These calculated values have been blurred a little, so none is exact

Crystal, Space group, Case, Functional, Remark, Result
monoclinic HfO2, P2_1/c, Ta_{Hf}-Al_{Hf} pair, approximate HSE06, -, "Eb (Al_{Hf}′ + Ta_{Hf}× → (Al_{Hf}-Ta_{Hf})′, energy cost of separating the pair) 0.18 eV"
4H-SiC, -, C_{i}-Ti_{Si} pair, approximate HSE06, -, transition level ε(−/2−) measured down from the CBM 0.85 eV
α-Al2O3, R-3c, C on Al's site next to a vacancy of Al, approximate HSE06, v_Al can rearrange into a lower defect, "Eb (C_{Al}• + V_{Al}× → (C_{Al}-V_{Al})•, energy cost of separating the pair) 1.45 eV"
monoclinic ZrO2, P21/c, Al on Zr's site next to Al on Zr's site, approximate HSE06, the host may rearrange around Al_Zr–Al_Zr(+1); a lower state of Al_Zr–Al_Zr(+1) may be missing; the host may rearrange around Al_Zr(+1), "Eb (Al_{Zr}× + Al_{Zr}• → (Al_{Zr}-Al_{Zr})•, energy cost of separating the pair) 2.31 eV"